Ag2CuF6 in P21/c / ML-r2SCAN meta-GGA / E_coh per atom 3.16 eV per atom